## CaTa₂Sb₂O₉ (210) surface [I4/mmm, tetragonal]
ML-r2SCAN results
surface energy: 0.66 J/m²

## CoPtGaAs (101) surface [Pmn2₁, orthorhombic]
ML-r2SCAN results
surface energy: 1.28 J/m²

## V₂CrB₂ (100) surface [P4/mbm, tetragonal]
ML-r2SCAN results
surface energy: 3.75 J/m²

## Sc5Pd [C2/m], (001) surface
ML-r2SCAN results
surface energy: 1.24 J/m²

## SmNbO4 [C2/c], (110) surface
ML-r2SCAN results
surface energy: 1.19 J/m²

## NaSiO(OH)₃ (010) surface [Pc, monoclinic]
ML-r2SCAN+D4 results
surface energy: 0.49 J/m²

## ordered Cd₀.₄Mg₀.₆Se₀.₈S₀.₂ (101̄) surface [P2₁, monoclinic]
ML-r2SCAN+rVV10 results
surface energy: 0.55 J/m²

## La₆Zn₂₁Co₄Ag₅ (100) surface [Immm, orthorhombic]
ML-r2SCAN results
surface energy: 1.14 J/m²

## K2La2Ti3O10 [I4/mmm], (110) surface
ML-r2SCAN results
surface energy: 1.03 J/m²

## Rb₂TeSe₄ (221̄) surface [C2/m, monoclinic]
ML-r2SCAN+rVV10 results
surface energy: 0.30 J/m²

## Sc₃Ge (120) surface [P4₂/n, tetragonal]
ML-r2SCAN results
surface energy: 1.39 J/m²

## La₂O₃ (lanthanum(III) oxide) [Pnma, orthorhombic], (101) face
ML-r2SCAN results
surface energy: 0.84 J/m²

## YPd2Al9 [I41/amd], (112) surface
ML-r2SCAN results
surface energy: 1.00 J/m²

## TaB [P63/mmc], (10-12) surface
ML-r2SCAN results
surface energy: 3.48 J/m²

## Au₃B₂ (112̄6) surface [R3̄c, rhombohedral]
ML-r2SCAN results
surface energy: 0.75 J/m²

## Ca₃As₂O₆ (111) surface [Pbam, orthorhombic]
ML-r2SCAN results
surface energy: 0.58 J/m²